Estimates for ideal, clean interfaces

## Pd7Se4(010)/GeS(001)
ML-predicted r2SCAN+rVV10 results
remark: this method failed a lab check: work of separation
W_sep: 1.13 J m⁻²

## YPt2(111)/Pt3Ge(101)
ML-predicted r2SCAN+rVV10 results
W_sep: 4.15 J m⁻²

## HfIr3(111)/V2GaC(0001)
ML-predicted r2SCAN+rVV10 results
W_sep: 6.56 J m⁻²

## Pc Ag2ZnSiS4(010) on I41/a SrZnF4(101)
ML-predicted r2SCAN+rVV10 results
W_sep: 0.57 J m⁻²

## P63/mmc Co(10-11) on Pa-3 PdSb2(100)
ML-predicted r2SCAN+rVV10 results
W_sep: 2.25 J m⁻²

## Pt(111) on ZnF2(100) (rutile structure)
ML-predicted r2SCAN+rVV10 results
remark: this method has passed no lab check, and failed one on pairs that react
W_sep: 0.5 J m⁻²

## RuO2(110)/SiC(110) (F-43m)
ML-predicted r2SCAN+rVV10 results
remark: this method failed a lab check: work of separation
W_sep: 3.4 J m⁻²

## P4/mcc NbTe4(111) on P-31m SrSb2O6(11-20)
ML-predicted r2SCAN+rVV10 results
remark: this method failed a lab check: work of separation
W_sep: 0.89 J m⁻²

## tetragonal YSi2(001)/Bi2TeO5(100)
ML-predicted r2SCAN+rVV10 results
remark: this method failed a lab check: work of separation
W_sep: 0.75 J m⁻²

## CaMoO4(101)/ZnCN2(110)
ML-predicted r2SCAN+rVV10 results
W_sep: 0.94 J m⁻²

## ScNi2(111)/Fe(100)
ML-predicted r2SCAN+rVV10 results
W_sep: 3.8 J m⁻²

## Hf5Si3(10-11)/orthorhombic CsPbBr3(010)
ML-predicted r2SCAN+rVV10 results
remark: this method failed a lab check: work of separation
W_sep: 1.77 J m⁻²

## YOF(0001)/TlErS2(0001)
ML-predicted r2SCAN+rVV10 results
W_sep: 0.21 J m⁻²

## rock salt-structured LiF(110) covered by CuZn(110)
ML-predicted r2SCAN+rVV10 results
remark: this method failed a lab check: a work of adhesion's change between two substrates
W_sep: 0.55 J m⁻²

## PrOCl(001)/La2O2Te(101)
ML-predicted r2SCAN+rVV10 results
W_sep: 0.32 J m⁻²

## P21/c Bi2O3(010) on Fdd2 PdF4(100)
ML-predicted r2SCAN+rVV10 results
W_sep: 1.48 J m⁻²

## B-type pentoxide-structured Ta2O5(110) covered by Ru(0001)
ML-predicted r2SCAN+rVV10 results
remark: this method failed a lab check: a work of adhesion's change between two substrates
W_sep: 1.48 J m⁻²

## InSe(0001) (P6_3/mmc)/BeTe(110)
ML-predicted r2SCAN+rVV10 results
W_sep: 0.16 J m⁻²

## In(110)/FeNi3(110)
ML-predicted r2SCAN+rVV10 results
W_sep: 2.75 J m⁻²

## PaN(111)/NaRhO2(10-14)
ML-predicted r2SCAN+rVV10 results
remark: this method failed a lab check: work of separation
W_sep: 5.68 J m⁻²

## Ta2Ni(110)/TlI(001)
ML-predicted r2SCAN+rVV10 results
remark: this method failed a lab check: work of separation
W_sep: 1.58 J m⁻²

## Fm-3m Cu(111) on P-6m2 NbN(10-10)
ML-predicted r2SCAN+rVV10 results
W_sep: 2.21 J m⁻²

## Pnma Ir2Si(010) on Fm-3m HfB12(100)
ML-predicted r2SCAN+rVV10 results
W_sep: 4.46 J m⁻²

## PaAs(100)/Hf3Te2(001)
ML-predicted r2SCAN+rVV10 results
W_sep: 0.65 J m⁻²

## P63/mmc Zr(10-11) on I-42d AgGaSe2(103)
ML-predicted r2SCAN+rVV10 results
remark: this method failed a lab check: work of separation
W_sep: 2.79 J m⁻²

## UO3(100)/NbFeSb(110)
ML-predicted r2SCAN+rVV10 results
W_sep: 1.91 J m⁻²

## YPd3(110)/ZnGa2Te4(100)
ML-predicted r2SCAN+rVV10 results
remark: this method failed a lab check: work of separation
W_sep: 1.8 J m⁻²

## La-terminated X1 oxyorthosilicate-structured La2SiO5(010) covered by Pd(001)
ML-predicted r2SCAN+rVV10 results
remark: this method failed a lab check: a work of adhesion's change between two substrates
W_sep: 1.11 J m⁻²

## Cu2CdGeSe4(001)/LaAsTe(001)
ML-predicted r2SCAN+rVV10 results
W_sep: 0.73 J m⁻²

## YB2(10-11)/SrZrN2(10-14)
ML-predicted r2SCAN+rVV10 results
remark: this method failed a lab check: work of separation
W_sep: 1.12 J m⁻²

## BiOF(001)/ZrS2(0001)
ML-predicted r2SCAN+rVV10 results
W_sep: 0.29 J m⁻²

## SrPd5(0001)/Sr3P2O8(0001)
ML-predicted r2SCAN+rVV10 results
remark: this method failed a lab check: work of separation
W_sep: 1.16 J m⁻²